# Approximate values from a learned model

When the (010) Co2(TeO3)F2 surface (#62) (from the bulk band edges) is calculated with ML-HSE06, the ionisation energy is 6.71 eV.
When ErH2 deposited on ZnO(000-1) is calculated with ML-r²SCAN with HSE06 band edges (remark: this method failed a lab check; 4f levels left out), the n-SBH is -0.01 eV.
We ran ML-r²SCAN+rVV10 on cesium tellurium bromide (#225) and found that its effective mass of holes is 1.78 m_0.
When Ta8V3Ag4RuO32 (Cmmm) is calculated with ML-r2SCAN, the predicted bandgap energy is 0.13 eV.
When melt-quenched amorphous Sb0.61Se0.27S0.12 is calculated with ML-r²SCAN with HSE06's shift (remark: a learned potential made the glass; this method failed a lab check), the predicted E_g (Tauc) is 0.53 eV.
We ran ML-r²SCAN+rVV10 on the Pt(111)/Ta3Al2C(100) interface (remark: this method failed a lab check) and found that its separation work is 5.24 J/m2.
When SmPd5Ag4 (Cmmm) is calculated with ML-r2SCAN, the electron-phonon resistivity at 300 K is 6.8 uOhm cm.
We ran ML-RPBE on the (110) Co2TiSb surface (#225) and found that its ΔE_H (RPBE) is -0.70 eV.
We ran an ML model of the study of adsorption in HSE06 (starting from r²SCAN's structures) on the (10-10) Y5Ru19N12 surface (#189) and found that its adsorption energy E_ads of H2O calculated with the HSE06 hybrid functional is -1.02 eV.
We ran ML-r2SCAN on the (201) KCaBi2 surface (#12) and found that its surface formation energy is 0.29 J/m2.
We ran ML-r²SCAN with HSE06 band edges on Be2Fe deposited on Si(110), with interfacial Pd (remark: this method failed a lab check) and found that its n-SBH is 0.52 eV.
When Ca6C5S2 (P-3m1) is calculated with ML-r2SCAN, the formation enthalpy is -0.89 eV per atom.
We ran ML-r2SCAN on a dilute Pd solute in Ir (Fm-3m) and found that its heat of solution ΔH_sol from the pure element is 0.63 eV.
When an InAs0.1875P0.6875Sb0.125/In0.25Al0.75As0.25Sb0.75 heterostructure, strained to GaSb (001) is calculated with ML-HSE06 with spin–orbit coupling (remark: this method failed a lab check), the VBO (first layer − the second layer) is -0.22 eV.
When melt-quenched amorphous Ta0.39Ga0.36Si0.25O2.015 is calculated with ML-r²SCAN with HSE06's shift (remark: a learned potential made the glass; this method failed a lab check), the predicted E_g (Tauc) is 5.05 eV.
When the ZrS2(0001)/SnF3(111) heterojunction is calculated with ML-r²SCAN+rVV10 with HSE06 band edges, the VBO (film − the substrate) is 0.31 eV.